orthorhombic As1 Ba2 P1 Zn1 in #36 / ML-DD-r2SCANH with spin-orbit coupling / Eg^dir − Eg (DD-r2SCANH) 0.035 eV